Q: What does ML-r2SCAN+rVV10 with HSE06 band edges give for ML antimonene on an AuIn2(111) electrode (remark: this method failed a lab check)?
A: The electron Schottky barrier is 0.73 eV.

Task: estimate the ML-r2SCAN+rVV10 with HSE06 band edges result for ML BiOCl on a ZrC(100) electrode (remark: this method failed a lab check).
Answer: electron Schottky barrier -0.35 eV

Task: estimate the ML-r2SCAN+rVV10 with HSE06 band edges result for monolayer BiOCl on Ru(11-20) (remark: this method failed a lab check).
Answer: electron Schottky barrier -0.35 eV

Q: What does ML-r2SCAN+rVV10 with HSE06 band edges give for ML ZrSe2 on a Mg(0001) electrode (remark: this method failed a lab check)?
A: The electron Schottky barrier is 0.23 eV.

Q: What does ML-r2SCAN+rVV10 with HSE06 band edges give for monolayer MoSe2 on Cr(110) (remark: this method failed a lab check)?
A: The electron Schottky barrier is 0.81 eV.

Q: What does ML-r2SCAN+rVV10 with HSE06 band edges give for ML h-BN on a Pd(111) electrode (remark: this method failed a lab check)?
A: The electron Schottky barrier is 3.26 eV.

Q: What does ML-r2SCAN+rVV10 with HSE06 band edges give for ML ZrS3 on a Cu3Au(111) electrode (remark: this method failed a lab check)?
A: The electron Schottky barrier is 0.12 eV.

Task: estimate the ML-r2SCAN+rVV10 with HSE06 band edges result for ML HfSe2 on an IrTe2 electrode (remark: this method failed a lab check).
Answer: electron Schottky barrier 0.30 eV

Q: What does ML-r2SCAN+rVV10 with HSE06 band edges give for ML ZrSe2 on an Os(10-10) electrode (remark: this method failed a lab check)?
A: The electron Schottky barrier is 0.43 eV.

Task: estimate the ML-r2SCAN+rVV10 with HSE06 band edges result for ML antimonene on an Ir(110) electrode (remark: this method failed a lab check).
Answer: electron Schottky barrier 0.96 eV

Q: What does ML-r2SCAN+rVV10 with HSE06 band edges give for ML Sb2Te3 on a Mo(110) electrode (remark: this method failed a lab check)?
A: The electron Schottky barrier is -0.27 eV.

Task: estimate the ML-r2SCAN+rVV10 with HSE06 band edges result for monolayer GeS on Td-WTe2 (remark: this method failed a lab check).
Answer: electron Schottky barrier 1.58 eV

Task: estimate the ML-r2SCAN+rVV10 with HSE06 band edges result for ML phosphorene on a Cu(110) electrode (remark: this method failed a lab check).
Answer: electron Schottky barrier 0.44 eV

Q: What does ML-r2SCAN+rVV10 with HSE06 band edges give for monolayer PtSe2 on RuAl(110) (remark: this method failed a lab check)?
A: The electron Schottky barrier is 1.11 eV.

Task: estimate the ML-r2SCAN+rVV10 with HSE06 band edges result for ML h-BN on a ZrN(100) electrode (remark: this method failed a lab check).
Answer: electron Schottky barrier 0.72 eV

Task: estimate the ML-r2SCAN+rVV10 with HSE06 band edges result for ML GeS on a NbSe2 electrode (remark: this method failed a lab check).
Answer: electron Schottky barrier 2.14 eV

Task: estimate the ML-r2SCAN+rVV10 with HSE06 band edges result for monolayer WSSe (Se side down) on Pd(111) (remark: this method failed a lab check).
Answer: electron Schottky barrier 1.27 eV

Q: What does ML-r2SCAN+rVV10 with HSE06 band edges give for ML PbI2 on an AuIn2(111) electrode (remark: this method failed a lab check)?
A: The electron Schottky barrier is -0.10 eV.

Task: estimate the ML-r2SCAN+rVV10 with HSE06 band edges result for ML Bi2Se3 on a Sb(01-12) electrode (remark: this method failed a lab check).
Answer: electron Schottky barrier -0.73 eV

Q: What does ML-r2SCAN+rVV10 with HSE06 band edges give for ML InSe on a CoSi2(110) electrode (remark: this method failed a lab check)?
A: The electron Schottky barrier is 0.51 eV.

Task: estimate the ML-r2SCAN+rVV10 with HSE06 band edges result for ML arsenene on a Sc(10-10) electrode (remark: this method failed a lab check).
Answer: electron Schottky barrier 1.36 eV

Task: estimate the ML-r2SCAN+rVV10 with HSE06 band edges result for ML GaSe on a Fe(110) electrode (remark: this method failed a lab check).
Answer: electron Schottky barrier 0.85 eV

Task: estimate the ML-r2SCAN+rVV10 with HSE06 band edges result for ML GaTe on a PdTe2 electrode (remark: this method failed a lab check).
Answer: electron Schottky barrier 1.03 eV

Task: estimate the ML-r2SCAN+rVV10 with HSE06 band edges result for ML HfSe2 on a ZrSiS electrode (remark: this method failed a lab check).
Answer: electron Schottky barrier 0.28 eV

Q: What does ML-r2SCAN+rVV10 with HSE06 band edges give for ML WSSe (Se side down) on a VN(100) electrode (remark: this method failed a lab check)?
A: The electron Schottky barrier is 0.57 eV.

Q: What does ML-r2SCAN+rVV10 with HSE06 band edges give for ML BiOCl on a PtTe electrode (remark: this method failed a lab check)?
A: The electron Schottky barrier is 0.15 eV.

Task: estimate the ML-r2SCAN+rVV10 with HSE06 band edges result for ML SnSe2 on a TiSe2 electrode (remark: this method failed a lab check).
Answer: electron Schottky barrier 0.40 eV

Q: What does ML-r2SCAN+rVV10 with HSE06 band edges give for monolayer Sb2Te3 on 1T-TaSe2 (remark: this method failed a lab check)?
A: The electron Schottky barrier is 0.39 eV.

Task: estimate the ML-r2SCAN+rVV10 with HSE06 band edges result for ML Sb2Te3 on a Fe(110) electrode (remark: this method failed a lab check).
Answer: electron Schottky barrier -0.25 eV

Q: What does ML-r2SCAN+rVV10 with HSE06 band edges give for ML GeS on a Ga(010) electrode (remark: this method failed a lab check)?
A: The electron Schottky barrier is 1.03 eV.

Task: estimate the ML-r2SCAN+rVV10 with HSE06 band edges result for monolayer antimonene on Ti(0001) (remark: this method failed a lab check).
Answer: electron Schottky barrier 0.84 eV

Q: What does ML-r2SCAN+rVV10 with HSE06 band edges give for ML SnS on a PdTe2 electrode (remark: this method failed a lab check)?
A: The electron Schottky barrier is 1.31 eV.